copper zinc nickel oxide Cu₆ZnNiO₈ (space group No. 123) | ML-r2SCAN+U and HSE06 | electronic permittivity: 5.43
CdTe (001) with an Ag₃In overlayer | ML-r²SCAN | interface energy: 0.48 J/m²
ZnO (0001) with an IrO₂ overlayer | ML-r2SCAN with HSE06 band edges (remark: this method failed a lab check) | electron barrier: 1.21 eV
CsKTlBr₂Cl (space group No. 2) | ML-r2SCAN+rVV10 | mean electron effective mass: 0.88 electron masses
Nb₈V₂Mo intermetallic (space group No. 12) | ML-r²SCAN | formation energy: 0.01 eV per atom
a-Al₂O₃–Pt₃Si interface, interfacial oxygen 4.5 nm⁻² | ML-r²SCAN (remark: a learned potential made the glass) | unrelaxed work of separation: 2.54 J/m²
Ge (111) with a ScPt overlayer | ML-r2SCAN with HSE06 band edges (remark: this method failed a lab check) | electron barrier: 0.35 eV
Y2Rh3Al2 (space group C2/m) | ML-r²SCAN | plasma frequency: 3.69 eV
amorphous As oxynitride with 12% N | ML-HSE (remark: a learned potential made the glass) | estimated gap with tail states: 3.63 eV
Pnma YF₃ (010) grown on P6₃/mmc WSe₂ (0001) | ML-r2SCAN+rVV10 with HSE06 band edges | valence offset (film less substrate): -5.64 eV
bilayer AgAlV₂Te₆ | ML-r2SCAN+rVV10 (remark: this method failed a lab check) | work of separation: 0.349 J/m²
GaAs0.4375Sb0.5625/In0.3125Ga0.6875Sb on InP(001) | ML-HSE06 with spin–orbit coupling (remark: this method failed a lab check) | electron barrier from the first layer into the second: 0.17 eV